Machine-learning estimates, not calculations

Mo migration by the vacancy mechanism in BAs (space group F-43m) (zinc-blende, on B's site, paired with a vacancy of B, charge -2) was studied in surrogate r2SCAN, where its migration barrier equals 3.67 eV.

Within estimated r2SCAN, Br_Ni–V_Ni pair in Ni (space group Fm-3m) (fcc) is found to have a migration barrier of 1.23 eV.

Ru atom at an interstitial site in the +1 charge state in polar orthorhombic HfO2 was studied in surrogate HSE06, where its activation energy for migration equals 2.58 eV.

Within ML-r2SCAN, the 0 state of Pt on interstitial sites in TiO2 (space group I41/amd) (anatase) is found to have a migration barrier of 1.27 eV.

Within surrogate HSE06, Si atom at an interstitial site carrying total charge +4 in MoS2 (space group P63/mmc) (bulk 2H) is found to have an energy barrier for diffusion (excluding formation) of 1.66 eV.

P(i)^-1 in ZnTe (zinc-blende) was studied in ML-predicted r2SCAN, where its hopping barrier for long-range diffusion equals 0.67 eV.

Manganese hopping via vacancies in GaSb (space group F-43m) (zinc-blende, on Ga's site, paired with a vacancy of Ga, charge 0) was studied in estimated r2SCAN, where its migration barrier equals 1.4 eV.

Within ML-predicted HSE06, Sn_C with a neighbouring V_C in the -2 charge state in 4H-SiC is found to have an activation energy for migration of 4.59 eV.

Within ML-r2SCAN, P atom at an interstitial site [-1] in BeO (space group P63mc) (wurtzite) is found to have a migration energy of 1.63 eV.

The 0 state of substitutional Mo on the In sublattice diffusing with a In vacancy in zinc-blende InP was studied in ML-predicted HSE06, where its long-range migration barrier equals 2.18 eV.

Pd atom at an interstitial site in the +2 charge state in AlN (space group P63mc) (wurtzite) was studied in estimated r2SCAN, where its migration barrier equals 1.51 eV.

Within ML-r2SCAN, Co(i), q = +3 in rock-salt MgO is found to have a migration energy of 0.97 eV.

Within estimated r2SCAN, Ti(Ge) diffusing via V(Ge) carrying total charge 0 in Ge (diamond-cubic) is found to have a long-range migration barrier of 1.19 eV.

Within ML-estimated r2SCAN, P_int [0] in GaAs (zinc-blende) is found to have a migration barrier of 0.73 eV.

Within ML-r2SCAN, the Lu_Sc-V_Sc pair in the -3 charge state in Sc2O3 (bixbyite) is found to have a migration barrier of 2.89 eV.

Ni_int carrying total charge +3 in rhombohedral LiTaO3 was studied in ML-predicted r2SCAN, where its long-range migration barrier equals 2.12 eV.

Within ML-estimated r2SCAN, the +2 state of diffusing Re interstitials in SnO (tetragonal) is found to have a diffusion barrier of 1.16 eV.

P migration by the interstitial mechanism in WS2 (space group P63/mmc) (bulk 2H, charge -1) was studied in ML-estimated HSE06, where its migration barrier equals 1.15 eV.

Within ML-estimated r2SCAN, interstitially diffusing Fe in the +3 charge state in GaN (space group P63mc) (wurtzite) is found to have a diffusion barrier of 1.47 eV.

Within estimated r2SCAN, Br(O) diffusing via V(O) in the +3 charge state in Y3Al5O12 (space group Ia-3d) (garnet) is found to have an energy barrier for diffusion (excluding formation) of 2.08 eV.

H on interstitial sites [-1] in β-Ga2O3 was studied in surrogate r2SCAN, where its migration barrier equals 1.05 eV.

Within ML-estimated r2SCAN, Mn on interstitial sites carrying total charge +3 in rhombohedral YOF is found to have a migration barrier of 1.99 eV.

F migration by the interstitial mechanism in Al2O3 (space group C2/m) (θ-phase, charge +1) was studied in ML-estimated HSE06, where its long-range migration barrier equals 1.93 eV.

Within surrogate HSE06, C substituting Te and migrating via a Te vacancy [-2] in CdTe (zinc-blende) is found to have a hopping barrier for long-range diffusion of 1.91 eV.